# Learned estimates of DFT results (not calculations)

compound & space group & case & theory & remark & result \\
\hline
amorphous tantalum silicon oxynitride (Ta0.6Si0.4O1.561N0.493) & - & - & ML-HSE06 & a learned potential made the glass & estimated gap with tail states 3.4 eV \\
orthorhombic SrHfO3(101) grown on rock-salt LiF(100) & - & - & ML-r2SCAN+rVV10 & this method failed a lab check & work of separation 1.2 J/m² \\
Co0.87B0.08P0.05 amorphous alloy & - & - & ML-r²SCAN & a learned potential made the glass & formation energy 0.0 eV/atom \\
La2Cu2O5 & Cc & - & ML-r2SCAN+U & - & estimated band gap 1.3 eV \\
Ba15NaSr7GdSb4As12 & P21/c, #14 & - & ML-r2SCANh & - & estimated band gap 1.5 eV \\
Mg4Te3Se & Pmn21 & interstitial Se, in the growth that favours it most & ML-r2SCAN+rVV10 with HSE06 band edges & further charges may be stable & formation energy with Fermi level in mid gap 1.8 eV \\
La4Si4I3 & C2/m, #12 & - & ML-HSE06 & - & estimated band gap 0.0 eV \\
a-Si0.6Nb0.4O2.2 on GaN & - & - & ML-r2SCAN with hybrid band edges & a learned potential made the glass; this method failed a lab check & electron barrier 1.6 eV \\
Ba4MgSn & C2/c, #15 & - & ML-r²SCAN & - & plasma frequency 1.4 eV \\
Ta3Ga3Ge2CO18 & P42nm, #102 & - & ML-HSE06 & - & estimated band gap 3.9 eV \\
a-Mg0.4Zn0.37Ga0.12In0.11O1.11 & - & - & ML-r²SCAN & a learned potential made the glass & static dielectric constant 12 \\
Rb2TlBi & P21/m, #11 & - & ML-HSE06 & - & electronic permittivity 10 \\
Y2AlGe2 (1 1 2) surface & Immm, #71 & - & ML-RPBE & - & adsorption energy of O by RPBE -1.9 eV \\
PdBi2/single-layer PtTe2 & - & - & ML-r2SCAN+rVV10 with HSE06 band edges & this method failed a lab check & electron barrier 0.5 eV \\
VMo7PdAu3 & P2/m, #10 & - & ML-r²SCAN & - & bulk modulus 213 GPa \\
interface of In0.375Ga0.625As0.125Sb0.875 with In0.125Al0.125Ga0.75P on a (001) GaP0.9375Sb0.0625 substrate & - & - & ML-HSE06 with spin–orbit coupling & this method failed a lab check & hole barrier from the first layer into the second 1.8 eV \\
GeSi2Cl4 & I-42d & - & ML-r²SCAN & - & estimated band gap 3.2 eV \\
Li4RhIr2 & Imm2 & - & ML-r²SCAN & - & plasma frequency 5.7 eV \\
Sr3LiIn7Ga & R-3m, #166 & single In ↔ Li site swap, charge: 0 & ML-r²SCAN & - & energy to exchange two nearby atoms 0.5 eV \\
GaP(110) with a La overlayer & - & - & ML-r²SCAN & - & interface energy -3.2 J/m² \\
Al2Ge2O7 & C2/c, #15 & N incorporated on the O sublattice (N_O) & ML-r2SCAN with HSE06 band edges & further charges may be stable & transition level above valence band (+1/0) 1.6 eV \\
a-Al2O3 covered by Sb3Y & - & - & ML-r²SCAN & a learned potential made the glass; this method failed a lab check & effective work function 4.0 eV \\
ordered Mg0.75Cd0.25O (1 1 0) surface & Cmmm, #65 & - & ML-r²SCAN & - & ionization potential 5.1 eV \\
ReO3-type uranyl oxide & - & - & ML-r²SCAN & - & hole mass 1.0 m_e \\
B14H13AsS & P21, #4 & - & ML-r2SCAN+rVV10 & - & bulk modulus 11 GPa \\
CoC6O6H3 & P21, #4 & - & ML-r²SCAN & - & electronic permittivity by r2SCAN 3.1 \\
MgAl2GeN4 & I-42m, #121 & H interstitial (H_i) & an ML model of the study of a defect (r2SCAN, against HSE06's band edges) & further charges may be stable & defect's formation energy in mid-gap, under the growth that favours it 1.6 eV \\
SrSiP2 & C2/c, #15 & - & ML-r2SCAN+rVV10 & - & mean linear thermal expansion at 300 K 11 ppm/K \\
Y9In3C2 & P-3m1, #164 & neutral C vacancy (V_C), carbon-rich environment & ML-r²SCAN & - & defect formation energy 2.0 eV \\
K15RbLi3Bi7 & P21, #4 & - & ML-r2SCAN+rVV10 & - & mean electron mass 0.17 electron masses \\
Cs3Bi2V3O12 & C2/c, #15 & Pt incorporated on the vanadium sublattice (Pt_V) & ML-DD-RSH-CAM & further charges may be stable & transition level above valence band (+1/0) 2.2 eV \\
Ni5Al6O14 & Pmma, #51 & - & ML-r²SCAN & without LO-TO splitting & top optical phonon 803 cm⁻¹ \\